According to ML-r²SCAN+U, the cobalt manganese tungsten oxide Co2MnWO6 (P-31m) (at 300 K) has a ρc_v of 2.9 MJ/(m³ K). According to ML-r²SCAN, against HSE06's band edges, manganese at the magnesium position (Mn_{Mg}) in NaMgBi intermetallic (Pbca) has a depth of the deepest CTL from the closest band edge of 0.18 eV. At the ML-r2SCAN level, PdCu2Ti9 intermetallic (P4/mmm) shows an interband ε_2 at 2 eV of 20. According to ML-r2SCAN, La9Sn16Ir2Ru3 intermetallic (C2/m) has an intensity reflection coefficient at 450 nm of 48 %. According to ML-r2SCAN, TiMnV6CoAg2 (P4/mmm) has an interband ε_2 at 0.75 eV of 57. According to ML-HSE06, Al2GeN2O3 (P-1) has an estimated smallest valence-to-conduction band separation at the same k-point of 4.5 eV. At the ML-r²SCAN+rVV10 level, a neutral tellurium-site vacancy (V_{Te}) in Mg6As2Te3 (I-4m2) shows a total magnetic moment change ΔM upon vacancy formation of 0.00 μB. At the ML-r2SCAN level, Ca2AuIn intermetallic (P4/mmm) shows a v_F,rms of 7.9 ×10⁵ m/s. At the ML-r2SCAN level, Mn6Cu2Bi6Pd17 intermetallic (I4/mmm) shows a Fermi-level spin polarization magnitude of 3 %. According to ML-r²SCAN+rVV10, Na24MgBe3I8Cl24 (P21/c) has a theoretical density of 2.7 g/cc. According to ML-r2SCAN, YbZn13 intermetallic (P2/m) has a transverse sound velocity of 2.4 km s⁻¹. According to ML-r2SCAN, MgMnV2Pd4 intermetallic (C2/c) has an estimated E_g (with SOC) of 0.0 eV. According to ML-r2SCAN, the strontium palladium gallium germanide Sr2Pd3GaGe4 (P-4m2) has an interband ε_2 at 0.75 eV of 42. At the ML-r2SCAN level, Ba2GeAgAl6 (R-3m) shows an intensity reflection coefficient at 550 nm of 59 %. At the ML-r2SCAN level, AlGaCo2Sn2 intermetallic (P-1) shows a v_F,rms of 3.6 ×10⁵ m/s. At the ML-r2SCAN level, AgCuIn2Si (I4mm) shows a volume-normalized absorption cross section of a small nanosphere in water (400–700 nm) of 9 μm²/μm³. According to ML-r²SCAN+rVV10, B2AlSb3 (I-4m2) has a mass-specific isochoric heat capacity at 298 K of 0.30 J/g·K. At the ML-r²SCAN+rVV10 level, Mg3ZnTe4 (P1) shows a theoretical density of 4.2 g/cc. According to ML-r²SCAN+U, the gallium nickel oxide GaNi4O6 (Cmcm) has a transport spin polarization P_t of 100 %. At the ML-r2SCAN level, Sc6MnIr intermetallic (I4/mmm) shows a spin polarization at the Fermi level of 1 %. At the ML-r²SCAN+rVV10 level, α-Th(111) on top of rhombohedral Tl2O(0001) shows a shortest nearest-neighbour distance across the interface of 3.3 Å. At the ML-r²SCAN+rVV10 level, C9H10Br4O3 (P-1) shows a transverse sound velocity of 1.6 km s⁻¹. According to ML-r2SCAN, the silver titanium sulfide AgTi2S4 (Fd-3m) has an intensity reflection coefficient at 450 nm of 30 %. At the ML-r2SCAN level, Sc6Ge2SnTe3 (C2/m) shows a longitudinal speed of sound of 4.8 km s⁻¹. At the ML-r²SCAN+U level, the copper ytterbium niobium oxide Cu2YbNbO6 (C2/m) shows an estimated dE_g^dir/d ln V of -0.8 eV. According to ML-r2SCAN, ScRhSnZn (F-43m) has an interband ε_2 at 3 eV of 14. According to ML-DD-RSH-CAM, an oxygen-site vacancy (V_{O}) in Nb3TeBr8ClO (P-1) (remark: further charges may be stable) has a (1+/0) thermodynamic transition level below the conduction band edge of 1.3 eV. At the ML-r²SCAN + spin-orbit coupling level, ScF3 (Im-3) shows a spin-splitting energy ΔE (CB) of 0 meV. At the ML-r2SCAN level, ThCo3B2 (P6/mmm) shows a Fermi-level spin polarization magnitude of 2 %. At the ML-r²SCAN + spin-orbit coupling level, the cesium beryllium bromide CsBeBr3 (R3m) shows a r2SCAN gap with SOC of 5.3 eV. At the ML-r2SCAN level, the hafnium yttrium tungsten carbide HfY2WC4 (P63/mmc) shows a modulus of elasticity in tension of 317 GPa. At the ML-r2SCAN level, Ti8C5O3 (R-3m) shows a density of states at the Fermi level of 0.38 per eV per atom.